Estimates for ideal, clean interfaces

hexagonal Ti2GaC(0001) on top of cubic BaO(100) was studied in surrogate r2SCAN+rVV10 (remark: this method failed a lab check: work of separation), where its work of separation equals 1.5 J m⁻².

cubic TmAu(111) on top of rock-salt TbN(100) was studied in surrogate r2SCAN+rVV10 (remark: this method failed a lab check: work of separation), where its work of separation equals 1.9 J m⁻².

Within surrogate r2SCAN+rVV10, cubic Cu3TaS4(110) on top of hexagonal GaN(11-20) is found to have a work of separation of 0.9 J m⁻².

tetragonal TiAl(001) on top of orthorhombic ZrPtGe(100) was studied in surrogate r2SCAN+rVV10, where its work of separation equals 4.4 J m⁻².